amorphous Si14As15Ge5S66 by ML-r2SCAN+rVV10 (remark: a learned potential made the glass) -> E_form -0.33 eV/atom
melt-quenched amorphous Fe0.8W0.12B0.08 by ML-DFT-r2SCAN (remark: a learned potential made the glass) -> E_form 0.19 eV/atom
glassy Ge0.21Sb0.1Te0.58Se0.11 by ML-r2SCAN+rVV10 (remark: a learned potential made the glass) -> E_form 0.01 eV/atom
glassy Si0.84Mg0.09Al0.07O1.875 by ML-r2SCAN+rVV10 (remark: a learned potential made the glass) -> E_form -2.98 eV/atom
glassy SiMgOxNy (Si:Mg = 77:23, O:N = 28:72) by ML-r2SCAN+rVV10 (remark: a learned potential made the glass) -> E_form -1.59 eV/atom
amorphous Zr66Ba19La15 oxide by ML-r2SCAN+rVV10 (remark: a learned potential made the glass) -> E_form -3.62 eV/atom
glassy SiBOxNy (Si:B = 85:15, O:N = 45:55) by ML-r2SCAN+rVV10 (remark: a learned potential made the glass) -> E_form -1.77 eV/atom
glassy Si0.58La0.39K0.03O1.76 by ML-r2SCAN+rVV10 (remark: a learned potential made the glass) -> E_form -3.33 eV/atom
glassy SiBOxNy (Si:B = 63:37, O:N = 86:14) by ML-r2SCAN+rVV10 (remark: a learned potential made the glass) -> E_form -2.51 eV/atom
amorphous Hf90Al5Si5 oxynitride with 27% N by ML-r2SCAN+rVV10 (remark: a learned potential made the glass) -> E_form -3.09 eV/atom
melt-quenched amorphous Fe0.77Co0.17B0.06 by ML-DFT-r2SCAN (remark: a learned potential made the glass) -> E_form 0.08 eV/atom
glassy Ta0.38Zr0.38Ti0.24O2.19 by ML-r2SCAN+rVV10 (remark: a learned potential made the glass) -> E_form -3.32 eV/atom
glassy Ta0.47Sr0.31Si0.22O1.925 by ML-r2SCAN+rVV10 (remark: a learned potential made the glass) -> E_form -3.16 eV/atom
amorphous Te59Al41 oxide by ML-r2SCAN+rVV10 (remark: a learned potential made the glass) -> E_form -1.85 eV/atom
glassy Si-C-H (16 at.% C and 6 at.% H, balance Si, 2.190 g/cm3) by ML-r2SCAN+rVV10 (remark: a learned potential made the glass) -> E_form 0.30 eV/atom
glassy B-H-Si (26 at.% H and 17 at.% Si, balance B, 1.849 g/cm3) by ML-r2SCAN+rVV10 (remark: a learned potential made the glass) -> E_form 0.14 eV/atom